Formula & Space group & Theory & Remark & Result \\
\hline
CaNb2TcN4 & Pmn21 & ML-r²SCAN & - & predicted energy gap 0.00 eV \\
amorphous Ta70Nb22La8 oxide & - & ML-r2SCAN with HSE06's shift & a learned potential made the glass; this method failed a lab check & predicted Tauc-plot optical bandgap 4.46 eV \\
Li1 Sc1 Sn2 & Cmcm & ML-r²SCAN & - & rigidity modulus 21.7 GPa \\
Ag3 In1 Zn3 & P63/m & ML-GGA-PBEsol & - & intrinsic resistivity at 300 K 8.0 μΩ·cm \\